Approximate values: calculated results with some random noise added.

In this work, the work of separation W<sub>sep</sub> without relaxation for crystalline Pt deposited on a-HfO<sub>2</sub> (remark: a learned potential made the glass) at the approximate r2SCAN level is about 1.00 J/m^2.
According to approximate r²SCAN+rVV10, the ideal work of separation (unrelaxed) for the 1L ZrNCl/AuAl<sub>2</sub>(111) interface equals 0.17 J/m^2.
Based on approximate r2SCAN, the work of separation W<sub>sep</sub> without relaxation for Nb<sub>3</sub>Mo deposited on a-ZrO<sub>2</sub> (remark: a learned potential made the glass) is estimated at about 3.60 J/m^2.
What does approximate r2SCAN give for the work of separation W<sub>sep</sub> without relaxation of Ti<sub>3</sub>Zr deposited on a-Al<sub>2</sub>O<sub>3</sub> (remark: a learned potential made the glass)? 4.74 J/m^2.
The approximate r2SCAN number for the work of separation W<sub>sep</sub> without relaxation of crystalline TaWN<sub>2</sub> deposited on a-ZrO<sub>2</sub> (remark: a learned potential made the glass) is about 1.9 J/m^2.
Note that the approximate r2SCAN work of separation W<sub>sep</sub> without relaxation for W<sub>3</sub>Cd deposited on a-ZrO<sub>2</sub> (remark: a learned potential made the glass) is 0.95 J/m^2.
Note that the approximate r2SCAN work of separation W<sub>sep</sub> without relaxation for crystalline Pt<sub>3</sub>Ti deposited on a-ZrO<sub>2</sub> (remark: a learned potential made the glass) is about 3.6 J/m^2.
Turning to crystalline Ti<sub>3</sub>MoC<sub>4</sub> deposited on a-Al<sub>2</sub>O<sub>3</sub>, with 4.5 interfacial O atoms per nm² (remark: a learned potential made the glass), the approximate r2SCAN work of separation W<sub>sep</sub> without relaxation amounts to about 2.4 J/m^2.
For reference, the approximate r²SCAN+rVV10 ideal work of separation (unrelaxed) for the 1L MoS<sub>2</sub>/Cr(110) interface is 2.27 J/m^2.
As for largely disordered PtTi deposited on a-HfSiO<sub>4</sub>, with 4.5 interfacial O atoms per nm² (remark: a learned potential made the glass), the work of separation W<sub>sep</sub> without relaxation with approximate r2SCAN comes out at about 2.56 J/m^2.
The approximate r2SCAN work of separation W<sub>sep</sub> without relaxation for crystalline TaWN<sub>2</sub> deposited on a-HfO<sub>2</sub>, with 7 interfacial O atoms per nm² (remark: a learned potential made the glass) is about 4.21 J/m^2.
Note on monolayer MoS2 on Ir(111): ideal work of separation (unrelaxed) with approximate r²SCAN+rVV10 is about 1.27 J/m^2.
